Surrogate-model predictions

Within estimated HSE06, Al on the Mg site paired with substitutional Y on the Mg sublattice in rock-salt MgO is found to have a pair binding energy at total charge +1 of 0.1 eV.
The Si_Ga-Zr_Ga pair in crystalline InGaZnO4, with Ga and Zn ordered in rows was studied in ML-predicted HSE06, where its binding energy (positive if they attract) (Fermi level at the conduction band's bottom) equals -0.13 eV.
B on N's site next to In on B's site in BN (space group F-43m) was studied in ML-HSE06, where its neutral complex dissociation energy equals 1.06 eV.
C replacing an Al atom paired with an extra, interstitial F atom in α-Al2O3 was studied in surrogate HSE06 (remark: shallow levels aren't counted), where its energy of the +1/0 transition above the valence band top equals 1.3 eV.
As on the Ga sublattice with Be substituting for Ga as its nearest neighbour in zinc-blende GaAs was studied in estimated HSE06 (remark: shallow levels aren't counted), where its charge transition level (+1/0) below the conduction band minimum equals 0.64 eV.
A Cu_Zn substitution next to interstitial N in zincite (ZnO) was studied in surrogate HSE06 (remark: shallow levels aren't counted), where its position of the 0/-1 level above the VBM equals 1.92 eV.
Substitutional W on the Hf sublattice beside a Mn atom occupying a Hf site in polar orthorhombic HfO2 was studied in estimated HSE06, where its binding energy (positive if they attract) (Mn_Hf(-3) + W_Hf(-4) → Mn_Hf–W_Hf(-7)) equals -1.11 eV.
Within surrogate HSE06, P on the Ge sublattice adjacent to Mg at a site normally held by Ge in quartz-type GeO2 (remark: shallow levels aren't counted) is found to have an energy of the +1/0 transition above the valence band top of 1.91 eV.
Within surrogate HSE06, Cl at a site normally held by As directly beside one W atom in place of a host Ga atom in CuAu-I ordered InGaAs2 (an ordered alloy) (remark: shallow levels aren't counted) is found to have a transition level above valence band (+3/+2) of 0.05 eV.
Within ML-predicted HSE06, the Co interstitial next to Ge on the Si sublattice in 4H-SiC is found to have a complex binding energy for total charge -1 of 0.06 eV.
Zn replacing a Si atom beside Na at a Si site in orthorhombic Si2N2O was studied in ML-estimated HSE06 (remark: shallow levels aren't counted), where its +1/0 ionization level above the VBM equals 0.63 eV.
Within ML-estimated r2SCAN, the -1 state of Br interstitial in garnet Y3Al5O12 is found to have a diffusion barrier of 1.06 eV.
The nearest-neighbour configuration of interstitial O and the C_O substitutional defect in low quartz (SiO2) was studied in estimated HSE06, where its fixed-charge binding energy (q = -2) equals 1.39 eV.
Within surrogate HSE06, Be occupying one Sr site paired with a single Sb atom replacing Sr at nearest-neighbour distance in tetragonal SrTiO3 (space group I4/mcm) (remark: shallow levels aren't counted) is found to have a thermodynamic -1/-2 level above the valence band of 3.39 eV.
Within ML-estimated r2SCAN, the -2 state of vacancy-assisted Ti on Zn sites (with V_Zn) in zinc-blende ZnTe is found to have an activation energy for migration of 1.46 eV.
Within surrogate r2SCAN, Be(i)(+2) in zircon, ZrSiO4 is found to have a migration enthalpy of 0.37 eV.